Neural-network predictions for known or invented materials

We ran ML-r2SCAN shifted to the HSE06 gap on Ti₂Mg₃O₇ (I4/mmm) and found that its static index of refraction (electronic only) is 2.12.
We ran ML-r2SCAN on In₄Ni₂HoCa (Amm2) and found that its elastic modulus c66 is 68.0 GPa.
We ran ML-HSE06 + SOC on the In₀.₇₅Al₀.₀₆₂₅Ga₀.₁₈₇₅P–AlAs heterointerface, coherently strained to (001)-oriented InP and found that its estimated energy gap of AlAs is 1.66 eV.
When PdSiO4 (C2/m) (at 300 K) is calculated with ML-r2SCAN+rVV10, the median free path of the heat carriers is 112 nm.
When Sc₄La₉Ge₄Te₆S₂ (Cmmm) is calculated with ML-r2SCAN, the ν is 0.259.
When Mg₄LaCa₅ (P4/mmm) is calculated with ML-r2SCAN, the net magnetization is 0.002 Bohr magnetons per atom.
We ran ML-r2SCAN on Ta₇NdO₁₉ (P6̄c2) (at 300 K) and found that its 90% thermal conductivity accumulation frequency is 241 cm^-1.
When Ga₃Rh₉Y₃Si₂ (P6̄2m) is calculated with ML-r2SCAN, the interband ε2 at 3 eV is 12.4.